Surrogate-model predictions

Calculations on cubic NbC(100) on an orthorhombic SrSn(111) substrate with ML-estimated r2SCAN+rVV10 yield a work of separation W_sep of 1.04 J m⁻².